ML-optB86b-vdW predicts that Ce$_3$Bi$_2$S in Immm, orthorhombic has an energy of formation of -1.25 eV/atom.

ML-r2SCAN predicts that AgRhGeS$_4$ in Imma, orthorhombic has a mean electron mass of 0.42 m_e.

ML-r2SCAN gives Ir$_2$In$_2$B in Immm, orthorhombic (remark: without LO-TO splitting) a top optical phonon of 654 cm-1.

ML-r2SCAN+rVV10 predicts that amorphous Si61N22Sr17 oxide (remark: a learned potential made the glass) has a formation energy of -2.77 eV/atom.